These calculated values have been blurred a little, so none is exact

formula, symmetry, case, theory, result
wurtzite AlN, P63mc, C on N's site next to Si on Al's site, approximate HSE06, binding energy (positive if they attract) (C_N(0) + Si_Al(+1) → C_N–Si_Al(+1)) 0.47 eV
h-BN, P63/mmc, Al on B's site next to Be on B's site, approximate HSE06, binding energy associated with Al_B(0) + Be_B(0) + h⁺ → Al_B–Be_B(+1) 0.73 eV